A fitted model's guesses for real and hypothetical materials (not simulated directly).

ML-r2SCAN meta-GGA run on Ru2Sr2O7 [Cmc2_1, orthorhombic] finished: formation enthalpy = -1.97 eV atom⁻¹
ML-r²SCAN+rVV10 with HSE06 band edges run on Cu(111)–single-layer α-In2Se3 (tetrahedral In down) interface (remark: this method failed a lab check) finished: barrier height ΦBn = 0.28 eV
ML-r²SCAN+rVV10 run on Ni(111) on NiSi(111) (MnP structure) (remark: this method failed a lab check) finished: separation work = 3.93 J m-2
ML-r²SCAN with HSE06 band edges run on Ta5B6 on 6H-SiC(000-1) (remark: this method failed a lab check) finished: barrier height ΦBn = 0.85 eV
ML-r2SCAN meta-GGA run on amorphous HfO2/crystalline HfTaC2 interface, interfacial oxygen 2 nm⁻² (remark: a learned potential made the glass) finished: W_sep (unrelaxed) = 3.92 J m-2
an ML model of a dielectric-dependent hybrid + spin-orbit coupling run on β-Al0.75Ga1.25O3/β-Al0.5In0.5GaO3 on β-Al0.75Ga1.25O3(010) (remark: this method failed a lab check) finished: barrier height for holes going from the first layer to the second layer = -0.26 eV
ML-r2SCAN meta-GGA run on Na6SiO8Se [I4_1/amd, tetragonal], Na_Si + Si_Na antisite pair, charge: 0 finished: energy required to interchange two atoms on nearby lattice sites = 4.85 eV
ML-r²SCAN+rVV10 with HSE06 band edges run on Sr2GaSiP [P21/m], Ti on Sr's site, in the growth that favours it most (remark: further charges may be stable) finished: defect formation energy with EF halfway between the VBM and CBM = 2.38 eV
ML-r2SCAN meta-GGA run on amorphous HfO2/crystalline Co3YC4 interface (remark: a learned potential made the glass; this method failed a lab check) finished: effective work function (EWF) = 3.82 eV
ML-r²SCAN+rVV10 run on (110) CuRb5O2S surface [P4/mmm, tetragonal], from the bulk band edges finished: IP = 1.80 eV
ML-r2SCAN meta-GGA run on amorphous Al2O3/crystalline HfMoC2 interface (remark: a learned potential made the glass; this method failed a lab check) finished: effective work function (EWF) = 3.92 eV
ML-r2SCAN meta-GGA run on Mg3PbFr4F12 [R-3m, rhombohedral] finished: hole eff. mass = 6.8 m₀
ML-r2SCAN meta-GGA run on CoGa3 in contact with InAlAs2(001) finished: interfacial energy = 0.80 J m-2
ML-r²SCAN with HSE06 band edges run on LaFeN2 [P3121], N vacancy (remark: further charges may be stable) finished: (0/1-) CTL above the VBM = 2.02 eV
ML-r2SCAN meta-GGA run on amorphous Co0.64Nb0.22Si0.14 (remark: a learned potential made the glass) finished: formation energy relative to the pure elements = -0.09 eV atom⁻¹
ML-r2SCAN meta-GGA run on IrNbTa2 [Ama2, orthorhombic] finished: shear modulus of elasticity = 128 GPa
ML-r²SCAN+rVV10 run on (111) HfWRu2 surface [Fm-3m, cubic] finished: work function φ = 3.71 eV
ML-r2SCAN meta-GGA run on amorphous Zn53Hf29Ta18 (remark: a learned potential made the glass) finished: formation energy relative to the pure elements = -0.02 eV atom⁻¹
ML-r2SCAN meta-GGA run on Li4P2O7 [P-1, triclinic] finished: electron effective mass m* = 0.61 m₀
ML-r²SCAN with HSE06's shift run on amorphous La64Mg36 oxynitride with 13% N (remark: a learned potential made the glass; this method failed a lab check) finished: predicted Tauc-plot optical bandgap = 3.31 eV
ML-r2SCAN meta-GGA run on Pt5Pd4Si4 [I-43m] finished: plasma frequency ωp = 3.51 eV
ML-r2SCAN meta-GGA run on bcc Cr, dilute Ba dopant finished: dissolution energy from the elemental solute = 6.54 eV
ML-r²SCAN+rVV10 with HSE06 band edges run on Pt3Ge(101) (I4/mcm)/CdF2(111) (Fm-3m) (remark: this method failed a lab check) finished: barrier height ΦBn = 0.94 eV
ML-r2SCAN meta-GGA run on RaRuF6 [R-3m], Ru and Ra on each other's sites, charge: 0 finished: energy required to interchange two atoms on nearby lattice sites = 5.29 eV